Rough figures, taken from calculations and perturbed at random

According to approximate HSE06, interstitially diffusing Sn [+2] in silicon has a kinetic barrier to long-range diffusion (in all three dimensions) of 1.22 eV. At the approximate HSE06 level, Y occupying one Hf site with a single La atom replacing Zr as its nearest neighbour in Hf0.5Zr0.5O2 in hafnia's polar orthorhombic form, with Hf and Zr in alternate (001) planes (remark: the host may rearrange around La_Zr–Y_Hf(+2); the host may rearrange around La_Zr(+2); the host may rearrange around Y_Hf(+1)) shows a binding energy when E_F lies at the host's own trapped hole's level of 0.14 eV. At the approximate HSE06 level, magnesium substituting for silicon paired with a missing oxygen atom in alpha-quartz SiO2 (P3221) (remark: the host may rearrange around Mg_Si–v_O(+2); a lower state of Mg_Si–v_O(+2) may be missing; Mg_Si–v_O(+2) may not be converged) shows a ε(+2/+1) above the valence band maximum of 0.7 eV. At the approximate HSE06 level, a complex of S at an O site and an extra, interstitial Li atom in baddeleyite-type HfO2 (remark: S_O–Li_i(+5) may not be converged; a level of S_O–Li_i may be missing) shows a pair binding energy at total charge +5 of -0.14 eV. At the approximate HSE06 level, Al on Si's site in beta-Si3N4 shows a transition level above valence band (0/-1) of 0.83 eV. At the approximate HSE06 level, the nearest-neighbour configuration of N occupying one O site and the Y_Ti substitutional defect in anatase (TiO2) shows a +1/-2 thermodynamic level (from VBM) of 2.19 eV. According to approximate HSE06, the 1NN complex of one Mg atom in place of a host Al atom with the Mg_Al substitutional defect in corundum (Al2O3) (remark: the host may rearrange around Mg_Al–Mg_Al(+2)) has a transition level for +2/+1 relative to the VBM of -0.12 eV. According to approximate HSE06, a S_C substitution in 4H-SiC (P63mc) has a transition level for +1/0 relative to the VBM of 2.71 eV. At the approximate HSE06 level, the first-neighbour pair formed by one O atom in an interstitial position and O at an interstitial site in bixbyite In2O3 (Ia-3) shows a binding energy associated with O_i(-2) + O_i(0) → O_i–O_i(-2) of -0.17 eV. At the approximate HSE06 level, the O vacancy paired with the O vacancy in quartz-type GeO2 (remark: v_O–v_O(+4) may not be converged) shows a pair binding energy (v_O(+2) + v_O(+2) → v_O–v_O(+4)) of -0.04 eV. At the approximate HSE06 level, the In_Ca-V_Ca pair [-1] in CaF2 (fluorite-type) shows a migration enthalpy (in all three dimensions) of 2.55 eV. At the approximate HSE06 level, In substituting for Ga paired with Li replacing a Ga atom in monoclinic Ga2O3 (remark: the host may rearrange around In_Ga–Li_Ga(+2)) shows a binding energy associated with In_Ga(0) + Li_Ga(+1) + h⁺ → In_Ga–Li_Ga(+2) of 0.23 eV. At the approximate HSE06 level, a single Mg atom replacing C with substitutional Al on the C site as its nearest neighbour in cubic diamond (C) shows a ε(0/-1) above the valence band maximum of 1.21 eV. At the approximate HSE06 level, a missing zinc atom beside a nitrogen atom occupying a selenium site in zinc-blende ZnSe (remark: N_Se–v_Zn can rearrange into a lower defect) shows a binding energy of the pair in charge state -2 of -0.12 eV. According to approximate HSE06, a complex of Al at a Zr site and Hf replacing a Zr atom in monoclinic ZrO2 (P21/c) has a 0/-1 ionization level above the VBM of 1.12 eV. At the approximate r2SCAN level, the 0 state of Si_int in orthorhombic YF3 shows a kinetic barrier to long-range diffusion (along [0 1 0]) of 0.52 eV.